Estimates for ideal, clean interfaces

According to ML-r2SCAN+rVV10, a film of Sn(100) on C-terminated Ti<sub>3</sub>AlC(111) (antiperovskite structure) (remark: this method has passed no lab check, and failed one on pairs that react) has a W<sub>sep</sub> of 2.09 J/m^2.

At the ML-r2SCAN+rVV10 level, a film of K(110) on Al-terminated Ti<sub>2</sub>AlN(0001) (211 MAX structure) (remark: this method has passed no lab check, and failed one on pairs that react) shows a W<sub>sep</sub> of 0.84 J/m^2.

At the ML-r2SCAN+rVV10 level, tetragonal ZnF<sub>2</sub>(101) covered by tetragonal TiSb<sub>2</sub>(112) (remark: this method failed a lab check: work of separation) shows a W<sub>sep</sub> of 1.17 J/m^2.

According to ML-r2SCAN+rVV10, tetragonal Ba<sub>2</sub>CaWO<sub>6</sub>(001) covered by cubic AlAs(110) has a W<sub>sep</sub> of 1.35 J/m^2.

According to ML-r2SCAN+rVV10, Pmmn Cu3Al(100) on I-42d SiO2(101) (remark: this method failed a lab check: work of separation) has a W<sub>sep</sub> of 1.81 J/m^2.

According to ML-r2SCAN+rVV10, tetragonal BaSrTi<sub>2</sub>O<sub>6</sub>(110) [perovskite (100)] covered by hexagonal Re(0001) (remark: this method failed a lab check: work of separation) has a W<sub>sep</sub> of 1.74 J/m^2.

According to ML-r2SCAN+rVV10, orthorhombic BaZnOS(001) covered by tetragonal Cr<sub>5</sub>B<sub>3</sub>(112) (remark: this method failed a lab check: work of separation) has a W<sub>sep</sub> of 1.65 J/m^2.

At the ML-r2SCAN+rVV10 level, orthorhombic BaI<sub>2</sub>(001) covered by hexagonal V<sub>2</sub>GaC(0001) (remark: this method failed a lab check: work of separation) shows a W<sub>sep</sub> of 0.95 J/m^2.

At the ML-r2SCAN+rVV10 level, Ru(0001) on Ti5Si3(10−10) (Mn5Si3 structure) (remark: this method has passed no lab check, and failed one on pairs that react) shows a W<sub>sep</sub> of 5.51 J/m^2.

At the ML-r2SCAN+rVV10 level, cubic AlP(110) covered by cubic VFeSb(110) shows a W<sub>sep</sub> of 2.53 J/m^2.

According to ML-r2SCAN+rVV10, hexagonal Ti<sub>2</sub>GaN(0001) covered by tetragonal CuAl<sub>2</sub>(101) has a W<sub>sep</sub> of 3.9 J/m^2.

At the ML-r2SCAN+rVV10 level, a film of Li(110) on Ni<sub>2</sub>Si(101) (Co2Si structure) (remark: this method has passed no lab check, and failed one on pairs that react) shows a W<sub>sep</sub> of 2.56 J/m^2.

At the ML-r2SCAN+rVV10 level, a film of Cr(110) on TiO<sub>2</sub>(001) (brookite structure) (remark: this method failed a lab check: a work of adhesion's change between two substrates) shows a W<sub>sep</sub> of 2.22 J/m^2.

At the ML-r2SCAN+rVV10 level, tetragonal InPS<sub>4</sub>(100) covered by rhombohedral B<sub>6</sub>O(10-11) shows a W<sub>sep</sub> of 1.83 J/m^2.

At the ML-r2SCAN+rVV10 level, cubic ThN(111) covered by cubic TiW(110) [bcc (110)] shows a W<sub>sep</sub> of 3.42 J/m^2.

At the ML-r2SCAN+rVV10 level, TiO<sub>2</sub>(101) [P4<sub>2</sub>/mnm] covered by hexagonal Zr<sub>2</sub>InN(0001) (remark: this method failed a lab check: work of separation) shows a W<sub>sep</sub> of 3.28 J/m^2.

According to ML-r2SCAN+rVV10, Fm-3m Co2FeAl(100) on Pbam Ru5Si3(010) has a W<sub>sep</sub> of 4.08 J/m^2.

At the ML-r2SCAN+rVV10 level, a film of Pd(001) on MgF<sub>2</sub>(101) (rutile structure) (remark: this method failed a lab check: a work of adhesion's change between two substrates) shows a W<sub>sep</sub> of 0.61 J/m^2.

At the ML-r2SCAN+rVV10 level, tetragonal In(101) covered by orthorhombic PdSi(111) shows a W<sub>sep</sub> of 1.84 J/m^2.

According to ML-r2SCAN+rVV10, hexagonal Ta<sub>2</sub>AlC(0001) covered by tetragonal Y<sub>2</sub>BiO<sub>2</sub>(001) has a W<sub>sep</sub> of 3.06 J/m^2.

According to ML-r2SCAN+rVV10, orthorhombic CrB<sub>4</sub>(101) covered by cubic HoMg(100) has a W<sub>sep</sub> of 3.74 J/m^2.

At the ML-r2SCAN+rVV10 level, cubic LaAlO<sub>3</sub>(110) covered by monoclinic LaTaO<sub>4</sub>(001) shows a W<sub>sep</sub> of 1.85 J/m^2.

According to ML-r2SCAN+rVV10, a film of Cd(0001) on ZrO<sub>2</sub>(001) (baddeleyite structure) (remark: this method failed a lab check: a work of adhesion's change between two substrates) has a W<sub>sep</sub> of 0.51 J/m^2.

According to ML-r2SCAN+rVV10, tetragonal AuBr(001) covered by rhombohedral LiRhO<sub>2</sub>(10-14) has a W<sub>sep</sub> of 0.51 J/m^2.

At the ML-r2SCAN+rVV10 level, cubic AlP(110) covered by orthorhombic SrSn(111) (remark: this method failed a lab check: work of separation) shows a W<sub>sep</sub> of 1.04 J/m^2.

According to ML-r2SCAN+rVV10, tetragonal ZnSnP<sub>2</sub>(110) covered by hexagonal Be(10-11) (remark: this method failed a lab check: work of separation) has a W<sub>sep</sub> of 1.66 J/m^2.

At the ML-r2SCAN+rVV10 level, hexagonal MgB<sub>2</sub>(0001) covered by tetragonal Cr<sub>5</sub>B<sub>3</sub>(112) shows a W<sub>sep</sub> of 5.93 J/m^2.

According to ML-r2SCAN+rVV10, a film of Tl(0001) on HfO<sub>2</sub>(101) (tetragonal zirconia structure) (remark: this method failed a lab check: a work of adhesion's change between two substrates) has a W<sub>sep</sub> of 0.52 J/m^2.

According to ML-r2SCAN+rVV10, tetragonal AgGaSe<sub>2</sub>(103) covered by hexagonal WB<sub>2</sub>(0001) (remark: this method failed a lab check: work of separation) has a W<sub>sep</sub> of 2.72 J/m^2.

At the ML-r2SCAN+rVV10 level, trigonal La<sub>2</sub>O<sub>3</sub>(0001) covered by monoclinic Ni<sub>3</sub>Sn<sub>4</sub>(100) (remark: this method failed a lab check: work of separation) shows a W<sub>sep</sub> of 1.32 J/m^2.

According to ML-r2SCAN+rVV10, Fd-3m YNi2(100) on P63/mmc NbSe2(0001) has a W<sub>sep</sub> of 2.15 J/m^2.

According to ML-r2SCAN+rVV10, hexagonal AgCoO<sub>2</sub>(10-10) covered by orthorhombic Sr<sub>2</sub>In<sub>2</sub>O<sub>5</sub>(100) has a W<sub>sep</sub> of 1.35 J/m^2.